cadmium dibromide (CdBr2) (P3m1, trigonal) | ML-r2SCAN+rVV10 (remark: without LO-TO splitting) | highest optical phonon frequency at Γ 175 cm⁻¹
Rb2TiC2S2O2 (P21/c, monoclinic) | ML-DFT (r2SCAN) (remark: without LO-TO splitting) | highest optical phonon frequency at Γ 2024 cm⁻¹